Neural-network predictions (not simulated directly)

MgNiIr intermetallic [Imma] by ML-PBEsol => bulk resistivity at room temperature 22.3 μΩ·cm
SrMg2As2O8 [I41cd] by ML-r²SCAN => m_h 6.9 mₑ
SrZn7Si8As16 [P-4] by ML-HSE06 => formation energy per atom -0.26 eV per atom
manganese gadolinium oxide Mn2GdO3 [P-3m1], neutral O vacancy defect (Vac(O)), O-rich by ML-r²SCAN => formation energy 5.25 eV
glassy Si0.79La0.21O1.9 by an ML model of a learned potential => volumetric mass density 3.07 g cm⁻³
zinc sulfide ZnS [P3m1], substitutional Ni on the Zn site (Ni(Zn)) by ML-r2SCAN with HSE06 band edges (remark: further charges may be stable) => ε(0/-) − E_v 2.34 eV
YRhZn intermetallic [Pnma] by ML-r²SCAN => formation energy per atom -0.75 eV per atom
I41/amd Mo2N(101) on Fm-3m SnTe(110) by ML-r2SCAN+rVV10 (remark: this method failed a lab check) => ideal work of separation (W_sep) 2.74 J/m²